# ML estimates for materials that may not exist (not first-principles results)

Q: What does ML-DFT-HSE06 give for Y8TiN6 in R-3?
A: The estimated energy band gap is 0.00 eV.

Q: What does ML-DFT-HSE06 give for cubic Li$_{4}$PaNb$_{3}$O$_{12}$ in Im$\bar{3}$m?
A: The estimated energy band gap is 4.06 eV.

Task: estimate the ML-DFT-HSE06 result for RbB4CN3 in Amm2.
Answer: estimated energy band gap 1.92 eV

Q: What does ML-G0W0 with spin-orbit coupling give for cubic Ra$_{2}$YTaO$_{6}$ in Fm$\bar{3}$m?
A: The estimated energy band gap is 5.49 eV.

Task: estimate the ML-DFT-HSE06 result for GdSc15O24 in C2.
Answer: estimated energy band gap 5.64 eV

Q: What does ML-DFT-HSE06 give for Ca6Al3Ga3N10 in R-3m?
A: The estimated energy band gap is 2.26 eV.

Task: estimate the ML-DFT-HSE06 result for trigonal Bi$_{2}$O$_{2}$(TiN$_{2}$) in P$\bar{3}$m1.
Answer: estimated energy band gap 1.39 eV

Task: estimate the ML-DFT-HSE06 result for Y2SnSe in Cmcm.
Answer: estimated energy band gap 0.00 eV